| Compound | Space group | Case | Theory | E_f [eV] |
|---|---|---|---|---|
| CaMo₆O₈ | R3̄ | neutral Mo vacancy defect (VMo), Mo-rich regime | ML-DFT-r2SCAN | 2.13 |